Machine-learning estimates, not calculations

Li (110) [Im-3m] on top of Al5C3N (0001) [P63/mmc]; ML-estimated r2SCAN+rVV10 (remark: this method failed a lab check: work of separation); work of separation 0.94 J/m²
Cmcm HfSi2(021) on P-3m1 Mg3Sb2(10-11); ML-estimated r2SCAN+rVV10 (remark: this method failed a lab check: work of separation); work of separation 0.8 J/m²
Cu (111) [Fm-3m] on top of Ba5Ta4O15 (0001) [P-3m1]; ML-estimated r2SCAN+rVV10 (remark: this method failed a lab check: work of separation); work of separation 0.47 J/m²
NdZn (110) [Pm-3m] on top of CdSe (11-20) [P63mc]; ML-estimated r2SCAN+rVV10 (remark: this method failed a lab check: work of separation); work of separation 1.4 J/m²
Pm-3m LaPb3(100) on I4/mmm Sr3Ti2O7(001); ML-estimated r2SCAN+rVV10 (remark: this method failed a lab check: work of separation); work of separation 0.79 J/m²
LuRh2 (110) [Fd-3m] on top of Y2O3 (110) [Ia-3]; ML-estimated r2SCAN+rVV10 (remark: this method failed a lab check: work of separation); work of separation 1.78 J/m²
K2PtS2 (011) [Immm] on top of AlInN2 (010) [Pmc21] [wurtzite (10-10)]; ML-estimated r2SCAN+rVV10; work of separation 0.73 J/m²
Zr (0001)/TiC (110); ML-estimated r2SCAN+rVV10 (remark: this method has passed no lab check, and failed one on pairs that react); work of separation 4.97 J/m²
Ca4As2O (001) [I4/mmm] on top of BaAu2P4 (001) [Fddd]; ML-estimated r2SCAN+rVV10; work of separation 1.01 J/m²
Nb5Se4 (110) [I4/m] on top of RuO2 (101) [P42/mnm]; ML-estimated r2SCAN+rVV10; work of separation 2.08 J/m²
Mg (0001)/OsB2 (210); ML-estimated r2SCAN+rVV10 (remark: this method has passed no lab check, and failed one on pairs that react); work of separation 2.43 J/m²
P-3m1 Ag2F(10-10) on P63/mmc InGaO3(10-12); ML-estimated r2SCAN+rVV10 (remark: this method failed a lab check: work of separation); work of separation 1.16 J/m²
Ni3Se2 (10-11) [R32] on top of TaSi2 (0001) [P6422]; ML-estimated r2SCAN+rVV10; work of separation 2.31 J/m²
VNi3 (001) [I4/mmm] on top of Co2B (101) [I4/mcm]; ML-estimated r2SCAN+rVV10; work of separation 5.65 J/m²
P42/mnm TaO2(100) on Cmcm Ta3N5(110); ML-estimated r2SCAN+rVV10 (remark: this method failed a lab check: work of separation); work of separation 1.56 J/m²
ZnF2 (101) [P42/mnm] on top of As2SO6 (001) [P21212]; ML-estimated r2SCAN+rVV10; work of separation 0.56 J/m²
AlTi4N3 (0001) [P63/mmc] on top of TbHg (100) [Pm-3m]; ML-estimated r2SCAN+rVV10; work of separation 3.4 J/m²
YSi2 (10-10) [P6/mmm] on top of SrPd2 (111) [Fd-3m]; ML-estimated r2SCAN+rVV10; work of separation 2.43 J/m²
P21/m ZrTe3(10-1) on R3m NiS(02-21); ML-estimated r2SCAN+rVV10; work of separation 0.65 J/m²
Mo3Ge (111) [Pm-3n] on top of PtGe (011) [Pnma]; ML-estimated r2SCAN+rVV10; work of separation 3.58 J/m²
Pm-3m Ni3Si(111) on R-3m Sb(01-15); ML-estimated r2SCAN+rVV10; work of separation 1.82 J/m²
YSi2 (10-10) [P6/mmm] on top of Cu2CdSnTe4 (001) [I-42m]; ML-estimated r2SCAN+rVV10 (remark: this method failed a lab check: work of separation); work of separation 0.86 J/m²
ZrSe2 (0001) [P-3m1] on top of Y2Si2O7 (110) [C2/m]; ML-estimated r2SCAN+rVV10; work of separation 0.4 J/m²
ScPt3 (100) [Pm-3m] on top of SrPd5 (0001) [P6/mmm]; ML-estimated r2SCAN+rVV10; work of separation 4.03 J/m²
Pd (100) [Fm-3m] on top of Cr (111) [Im-3m]; ML-estimated r2SCAN+rVV10; work of separation 4.6 J/m²
R-3m HgIn(01-12) on P6/mmm ZrB2(10-11); ML-estimated r2SCAN+rVV10; work of separation 1.82 J/m²
AuSn (10-11) [P63/mmc] on top of LaZn5 (11-21) [P6/mmm]; ML-estimated r2SCAN+rVV10; work of separation 2.23 J/m²
SrSnO3 (001) [Pnma] on top of AlTaO4 (010) [Pbcn]; ML-estimated r2SCAN+rVV10; work of separation 1.48 J/m²
Bi2Ir2O7 (100) [Fd-3m] on top of GaN (100) [F-43m]; ML-estimated r2SCAN+rVV10 (remark: this method failed a lab check: work of separation); work of separation 2.38 J/m²
MgMoN2 (0001) [P63/mmc] on top of CaNb2O6 (100) [Pbcn]; ML-estimated r2SCAN+rVV10; work of separation 3.16 J/m²
ZnO2H2 (010) [P212121] on top of SrMg2Sb2 (10-11) [P-3m1]; ML-estimated r2SCAN+rVV10; work of separation 1.1 J/m²
MoSi2 (101) [I4/mmm] on top of TiGe2 (010) [Fddd]; ML-estimated r2SCAN+rVV10; work of separation 2.61 J/m²